Surrogate-model predictions

Within ML-r2SCAN+rVV10, W$_2$C(010) [Pbcn] with a Nb$_5$Se$_4$(110) [I4/m] overlayer is found to have a work of separation of 2.85 J/m². Within ML-r2SCAN+rVV10, SiSe$_2$(010) [Ibam] with a KF(100) [Fm-3m] overlayer is found to have a work of separation of 0.15 J/m².